Surrogate-model predictions

Compound, Symmetry, Case, Theory, Result
rutile GeO₂, P4₂/mnm, C–Ni defect pair (Cᵢ–Niᵢ), estimated HSE06, "E_b ((Cᵢ-Niᵢ)• formed from Cᵢ× + Niᵢ•, positive means attraction) 1.18 eV"
4H-SiC, -, Be–Ta defect pair (BeSi–TaC), ML-estimated HSE06, "E_b (neutral pair from neutral constituents, positive means attraction) 5.13 eV"
wurtzite AlN, P63mc, Cd on Al's site next to interstitial Be, surrogate HSE06, "E_b ((Cd_Al-Beᵢ)• formed from Cd_Al′ + Beᵢ••, positive means attraction) 1.65 eV"
bixbyite In₂O₃, Ia3̄, Mn–Si defect pair (MnIn–SiIn), estimated HSE06, "E_b ((Mn_In-Si_In)••• formed from Mn_In•• + Si_In•, positive means attraction) -0.06 eV"